Machine-learning estimates for possibly hypothetical materials (not simulated directly).

ML-DFT-r2SCAN run on silicon aluminum oxynitride glass (Si0.95Al0.05O1.388N0.391) (remark: a learned potential made the glass) finished: static relative permittivity εr = 4.9
ML-DFT-r2SCAN run on amorphous Sn49Ga29Zr22 oxide (remark: a learned potential made the glass) finished: static relative permittivity εr = 15
ML-DFT-r2SCAN run on Zr–Ga–Sn–Si–O glass (13.1 at.% Zr, 13.1 at.% Ga, 5.3 at.% Sn, 3.9 at.% Si and 64.5 at.% O) (remark: a learned potential made the glass) finished: static relative permittivity εr = 15
ML-DFT-r2SCAN run on Hf–Al–Y–O–N glass (23.6 at.% Hf, 9.1 at.% Al, 5.3 at.% Y, 48.3 at.% O and 13.6 at.% N) (remark: a learned potential made the glass) finished: static relative permittivity εr = 19
ML-DFT-r2SCAN run on amorphous La40Si33B27 oxynitride with 29% N (remark: a learned potential made the glass) finished: static relative permittivity εr = 14
ML-DFT-r2SCAN run on Se0.77In0.16Zr0.07 glass (remark: a learned potential made the glass) finished: static relative permittivity εr = 16
ML-DFT-r2SCAN run on Si0.59Al0.23B0.18O1.79 glass (remark: a learned potential made the glass) finished: static relative permittivity εr = 4.3
ML-DFT-r2SCAN run on Se0.62Sb0.23As0.15 glass (remark: a learned potential made the glass) finished: static relative permittivity εr = 20
ML-DFT-r2SCAN run on amorphous Ge23Sn6Te50Se21 (remark: a learned potential made the glass) finished: static relative permittivity εr = 23
ML-DFT-r2SCAN run on Se0.76Ag0.15As0.09 glass (remark: a learned potential made the glass) finished: static relative permittivity εr = 17
ML-DFT-r2SCAN run on Ta0.46Te0.36Hf0.11Zn0.07O2.16 glass (remark: a learned potential made the glass) finished: static relative permittivity εr = 19
ML-DFT-r2SCAN run on amorphous Si94Pd6 oxynitride with 45% N (remark: a learned potential made the glass) finished: static relative permittivity εr = 6.4
ML-DFT-r2SCAN run on amorphous Hf44Ti28Si28 oxide (remark: a learned potential made the glass) finished: static relative permittivity εr = 14
ML-DFT-r2SCAN run on Hf0.48Mg0.2Sr0.16La0.16O1.56 glass (remark: a learned potential made the glass) finished: static relative permittivity εr = 18
ML-DFT-r2SCAN run on amorphous B78As22 oxide (remark: a learned potential made the glass) finished: static relative permittivity εr = 4.4
ML-DFT-r2SCAN run on Hf0.94La0.06Ox glass (remark: a learned potential made the glass) finished: static relative permittivity εr = 20
ML-DFT-r2SCAN run on Si–Hf–O–N glass (22.6 at.% Si, 14.5 at.% Hf, 40.3 at.% O and 22.6 at.% N) (remark: a learned potential made the glass) finished: static relative permittivity εr = 11
ML-DFT-r2SCAN run on Si0.68Ta0.23Hf0.09O2.12 glass (remark: a learned potential made the glass) finished: static relative permittivity εr = 6.4
ML-DFT-r2SCAN run on La0.43Si0.39Hf0.13Al0.05O1.76 glass (remark: a learned potential made the glass) finished: static relative permittivity εr = 15
ML-DFT-r2SCAN run on amorphous Si95Zr5 oxynitride with 50% N (remark: a learned potential made the glass) finished: static relative permittivity εr = 6.8
ML-DFT-r2SCAN run on Si0.33Zr0.25La0.23Hf0.19O1.89 glass (remark: a learned potential made the glass) finished: static relative permittivity εr = 15
ML-DFT-r2SCAN run on amorphous Si56N44 at 2.551 g/cm³ (remark: a learned potential made the glass) finished: static relative permittivity εr = 11
ML-DFT-r2SCAN run on Y0.42Ta0.39Hf0.12Al0.07O1.95 glass (remark: a learned potential made the glass) finished: static relative permittivity εr = 19
ML-DFT-r2SCAN run on Te0.82S0.13La0.05 glass (remark: a learned potential made the glass) finished: static relative permittivity εr = 35